Estimates from a network trained on simulations (not calculations)

With ML-r2SCAN, we obtain for non-crystalline Fe0.76Hf0.17P0.07 (remark: a learned potential made the glass) a CN_avg of 12.

With ML-r2SCAN+rVV10, we obtain for Ba0.2Sb0.27Te0.41Se0.12 glass (remark: a learned potential made the glass) a CN_avg of 4.

Calculations on Ge0.43As0.19Te0.38 glass with ML-r2SCAN+rVV10 (remark: a learned potential made the glass) yield a CN_avg of 3.

Calculations on As0.05Sb0.35S0.6 glass with ML-r2SCAN+rVV10 (remark: a learned potential made the glass) yield a CN_avg of 2.

With ML-r2SCAN, we obtain for non-crystalline Co0.55Fe0.21P0.24 (remark: a learned potential made the glass) a CN_avg of 12.

Calculations on Co0.24Si0.04B0.3C0.42 glass (3.049 g/cc) with ML-r2SCAN+rVV10 (remark: a learned potential made the glass; the potential biases the coordination) yield a CN_avg of 5.

Calculations on In0.08Te0.92 glass with ML-r2SCAN+rVV10 (remark: a learned potential made the glass) yield a CN_avg of 3.

With ML-r2SCAN, we obtain for non-crystalline Fe0.69Ta0.21B0.1 (remark: a learned potential made the glass) a CN_avg of 12.

With ML-r2SCAN+rVV10, we obtain for a-As₄₃La₃₁In₂₆ (remark: a learned potential made the glass) a CN_avg of 6.

Calculations on Mg0.4As0.1Te0.23Se0.27 glass with ML-r2SCAN+rVV10 (remark: a learned potential made the glass) yield a CN_avg of 4.

Calculations on amorphous Si17As8Se75 with ML-r2SCAN+rVV10 (remark: a learned potential made the glass) yield a CN_avg of 2.

Calculations on amorphous In25Se75 with ML-r2SCAN+rVV10 (remark: a learned potential made the glass) yield a CN_avg of 3.

Calculations on non-crystalline La0.57Y0.37Al0.06 with ML-r2SCAN (remark: a learned potential made the glass) yield a CN_avg of 12.

Calculations on non-crystalline Ta0.81W0.19 with ML-r2SCAN (remark: a learned potential made the glass) yield a CN_avg of 13.

With ML-r2SCAN, we obtain for non-crystalline Co0.59Fe0.24P0.17 (remark: a learned potential made the glass) a CN_avg of 12.

With ML-r2SCAN+rVV10, we obtain for amorphous As23Sb8S69 (remark: a learned potential made the glass) a CN_avg of 2.

With ML-r2SCAN+rVV10, we obtain for amorphous Ta46As23Sb6S25 (remark: a learned potential made the glass) a CN_avg of 8.

With ML-r2SCAN+rVV10, we obtain for Ga0.46Ge0.27S0.27 glass (remark: a learned potential made the glass) a CN_avg of 4.

Calculations on non-crystalline W0.77Ir0.16Ta0.07 with ML-r2SCAN (remark: a learned potential made the glass) yield a CN_avg of 13.

With ML-r2SCAN, we obtain for non-crystalline Co0.65B0.27C0.08 (remark: a learned potential made the glass) a CN_avg of 11.

Calculations on W0.59H0.41 glass (1.960 g/cc) with ML-r2SCAN+rVV10 (remark: a learned potential made the glass; the potential biases the coordination) yield a CN_avg of 7.

With ML-r2SCAN+rVV10, we obtain for Zr0.12Se0.51S0.37 glass (remark: a learned potential made the glass) a CN_avg of 3.

With ML-r2SCAN+rVV10, we obtain for Si0.17Te0.48Se0.35 glass (remark: a learned potential made the glass) a CN_avg of 2.

Calculations on amorphous Si49As19Se32 with ML-r2SCAN+rVV10 (remark: a learned potential made the glass) yield a CN_avg of 3.